At the ML-r²SCAN level, Sr2PN4 in C2221 shows an enthalpy of formation of -1.0 eV atom⁻¹. According to ML-HSE06, the (110) surface of Zn2BeO3 in Cmc21 (from the bulk band edges) has an ionization potential (IP) of 7.3 eV. At the ML-r2SCAN+rVV10 level, the bismuth scandium telluride BiScTe3 in Pnma shows a conduction-band effective mass of 0.7 m0. At the ML-r²SCAN level, non-crystalline Si0.77Mg0.23O1.77 (remark: a learned potential made the glass) shows a formation energy of -2.9 eV atom⁻¹.